Estimated by a model fitted to DFT

Within estimated HSE06, an extra H atom between lattice sites as a nearest neighbour of In substituting for C in 4H-SiC is found to have a binding energy (Fermi level at mid-gap) of 1.64 eV.

Within ML-predicted HSE06, an extra Cu atom between lattice sites immediately neighbouring the F_i defect in monoclinic HfO2 (P21/c) is found to have a defect-pair binding energy for Cu_i(+1) + F_i(-1) → Cu_i–F_i(0) of 0.64 eV.